Approximate values from a learned model for real and hypothetical materials (not calculations).

We ran ML-r2SCAN with HSE06 band edges on Zn-site Li (Li$_{Zn}$) in tetragonal SnZnP$_{2}$ (I$\bar{4}$2d) (remark: further charges may be stable) and found that its transition level above valence band (0/-1) is 0.02 eV.
We ran ML-r2SCAN+rVV10 on orthorhombic TlI$_{3}$ (Pnma) (remark: without LO-TO splitting) and found that its highest zone-center phonon frequency is 148 cm-1.
We ran an ML model of a learned potential on amorphous Ge$_{6}$S$_{40}$Se$_{33}$Si$_{21}$ and found that its density is 2.47 g/cm³.
When rhombohedral Ba$_{2}$Ge$_{7}$O$_{16}$ (R$\bar{3}$) is calculated with ML-r2SCAN (remark: without LO-TO splitting), the highest zone-center phonon frequency is 856 cm-1.
When the Al$_{0.6}$Zr$_{0.4}$O$_{1.7}$–InP interface is calculated with ML-r2SCAN with hybrid band edges (remark: a learned potential made the glass; this method failed a lab check), the electron barrier is 2.66 eV.
We ran ML-PBEsol on orthorhombic Pt$_{5}$Mn$_{3}$ (Cmmm) and found that its shear modulus is 107 GPa.
We ran ML-r2SCAN on the amorphous SiO$_{2}$/HfO$_{2}$ interface modified by an oxide layer of 75 at.% U and 25 at.% Sc on a cation basis (remark: a learned potential made the glass; this method failed a lab check; the HfO2 is largely crystalline) and found that its threshold shift is -0.176 V.
When Cs4TiMn4NCl12 (Cmc21) is calculated with ML-r2SCAN+U+rVV10, the predicted band gap is 1.92 eV.
We ran ML-HSE06+SOC on the junction between ZnCdSe (Zn content 31.25%) and In$_{0.125}$Al$_{0.6875}$Ga$_{0.1875}$As$_{0.625}$Sb$_{0.375}$ on InP(001) (remark: this method failed a lab check) and found that its hole barrier from the first layer into the second is -0.93 eV.
We ran ML-r2SCAN with HSE06 band edges on Mg on the Zn site (Mg$_{Zn}$) in orthorhombic ordered Mg$_{0.5}$Zn$_{0.5}$O (Pna2$_{1}$) (in the growth limit that most favours this defect) (remark: further charges may be stable) and found that its formation energy with Fermi level in mid gap is 0.10 eV.
We ran ML-r2SCAN0 on monoclinic Li$_{2}$GeIrO$_{6}$ (P2/c) and found that its electronic permittivity is 5.74.
We ran ML-HSE06 on RbGdSeS (Pbcn) and found that its predicted band gap is 3.01 eV.
We ran ML-DD-RSH-CAM on Ga-site C (C$_{Ga}$) in rhombohedral GaCdPO (R3m) (remark: further charges may be stable) and found that its transition level above valence band (+1/0) is 1.52 eV.
We ran ML-r2SCAN on amorphous Si53La43Ti4 oxide (remark: a learned potential made the glass) and found that its formation energy is -3.32 eV/atom.
We ran ML-HSE06 on Se-site N (N$_{Se}$) in tetragonal CdCuAgSiSe$_{4}$ (I$\bar{4}$) (remark: further charges may be stable) and found that its transition level above valence band (0/-1) is 0.30 eV.
When hexagonal Ni$_{2}$Cu$_{2}$NbMn (P$\bar{6}$m2) is calculated with ML-r2SCAN, the formation energy is -0.08 eV/atom.
When amorphous Ta$_{0.52}$Si$_{0.48}$O$_{x}$N$_{y}$ (N/(N+O) = 0.28) is calculated with ML-r2SCAN (remark: a learned potential made the glass), the predicted gap with tail states is 2.49 eV.
When AlTiW2O8 (P-1) is calculated with ML-r2SCAN+rVV10 and HSE06, the electronic permittivity is 6.29.
We ran ML-r2SCAN with hybrid band edges on amorphous ZrSe2 on GaN (remark: a learned potential made the glass; this method failed a lab check) and found that its electron barrier is 0.72 eV.
We ran ML-r2SCAN on a tetragonal Nd$_{2}$O$_{2}$Te(001) slab (I4/mmm) (remark: 4f levels left out) and found that its ionization energy is 6.17 eV.
When orthorhombic AlMg$_{2}$LiO$_{4}$ (Pmc2$_{1}$) is calculated with ML-r2SCAN+rVV10, the formation energy is -2.97 eV/atom.
When monoclinic RbSmC$_{2}$O$_{6}$ (C2/c) is calculated with ML-r2SCAN, the electronic permittivity by r2SCAN is 2.72.
When amorphous Si$_{0.74}$Zr$_{0.26}$O$_{x}$N$_{y}$ (N/(N+O) = 0.67) is calculated with ML-r2SCAN+rVV10 (remark: a learned potential made the glass), the density is 3.65 g/cm³.
When amorphous Ga$_{0.71}$Ba$_{0.29}$O$_{1.355}$ is calculated with ML-r2SCAN (remark: a learned potential made the glass), the static dielectric constant is 11.9.